Within ML-DFT-r2SCAN, MnCrN<sub>2</sub> in R-3m, No. 166 is found to have a volume per atom of 9.0 Å³ per atom. Within ML-HSE06 with spin–orbit coupling, Cd<sub>0.8125</sub>Hg<sub>0.1875</sub>Se/GaSb<sub>0.25</sub>As<sub>0.75</sub> grown on GaSb(110) is found to have a predicted band gap of the first layer of 1.0 eV. Within ML-DFT-r2SCAN, La<sub>2</sub>RhRuO<sub>8</sub> in P-1, No. 2 is found to have a net magnetic moment μ of 0.00 μB/atom. ScCa<sub>2</sub>Ga<sub>9</sub> in R-3m, No. 166 was studied in ML-DFT-r2SCAN, where its ε<sub>2</sub>^inter(1 eV) equals 59. Mg3HgS4 in Pmn21 (at 300 K) was studied in ML-r²SCAN+rVV10, where its median v<sub>g</sub> (heat carriers) equals 2.0 km s⁻¹. Within ML-r²SCAN+rVV10, Sr<sub>3</sub>AlSb in C2/m, No. 12 is found to have a bare intraband plasma frequency ħω_p of 1.6 eV. TlYS<sub>2</sub> in R-3m, No. 166 was studied in ML-DFT-r2SCAN, where its electron effective mass in the ab plane equals 0.8 mₑ. Within ML-DFT-r2SCAN, gold(III) phosphate in C2/c, No. 15 is found to have an absolute infrared intensity of the most intense band of 1891 km/mol. Within ML-DFT-r2SCAN, GaRh2IrB in P4/mmm is found to have a ρλ product along the least favorable axis of 15 ×10⁻¹⁶ Ω m². Mg<sub>3</sub>O<sub>2</sub>Se in Pmmm, No. 47 was studied in ML-r²SCAN+rVV10 shifted to the HSE06 gap, where its 589 nm birefringence equals 0.08. Within ML-r²SCAN+rVV10, Nd4SbSe3 in P-4m2 is found to have an ε<sub>2</sub>^inter(0.75 eV) of 8. C<sub>10</sub>H<sub>19</sub>NO in P2<sub>1</sub>, No. 4 (300 K) was studied in ML-DFT-r2SCAN, where its frequency at 90% cumulative lattice thermal conductivity equals 119 cm^-1. Within ML-r²SCAN+rVV10 shifted to the HSE06 gap, sodium yttrium chloride in P2<sub>1</sub>/c, No. 14 is found to have a predicted E<sub>onset</sub> − E<sub>g</sub> of 0.09 eV. potassium fluorohafnate in Fdd2, No. 43 was studied in ML-DFT-HSE06, where its electronic dipole polarizability equals 9 Å³ per formula unit. Within ML-r²SCAN+rVV10 and r²SCAN, dirubidium pentasulfide in P2<sub>1</sub>2<sub>1</sub>2<sub>1</sub>, No. 19 is found to have an E<sub>b</sub> (electron polaron) of 56 meV. InZr<sub>3</sub>C<sub>2</sub> MAX phase was studied in ML-DFT-r2SCAN, where its bare intraband plasma frequency ħω_p equals 3.5 eV. Cd<sub>3</sub>SiHg<sub>3</sub>Se<sub>9</sub> in Iba2, No. 45 was studied in ML-r²SCAN with spin–orbit coupling, where its magnitude of the valence-band spin splitting equals 6.1 meV. Within ML-DFT-r2SCAN, BaZn<sub>2</sub>Ga<sub>6</sub> in P4/mmm, No. 123 is found to have a ΔE<sub>f</sub> with SOC of -0.2 eV atom⁻¹. Al5Si2Ga5 in C2/m was studied in ML-DFT-r2SCAN, where its Fermi-level density of states equals 0.33 per eV per atom. Bi2VScO6 in Cm was studied in ML-r²SCAN+U, where its hole mass parallel to the c-axis equals 7 mₑ. Within ML-r²SCAN+rVV10, Rb6Mo2SeCl4O6 in R3m is found to have an electron effective mass in the ab plane of 9 mₑ. Within ML-DFT-r2SCAN, Ca<sub>4</sub>Pd<sub>3</sub>Au in P4/mmm, No. 123 is found to have a resistivity × MFP along the best axis of 18 ×10⁻¹⁶ Ω m². Within ML-r²SCAN+rVV10, Cs<sub>2</sub>CaI<sub>3</sub>Br in Immm, No. 71 is found to have a hole mass parallel to the c-axis of 5 mₑ. Within ML-DFT-r2SCAN, Y<sub>4</sub>Co<sub>4</sub>V in C2/m, No. 12 is found to have an elastic constant C<sub>66</sub> of 30 GPa.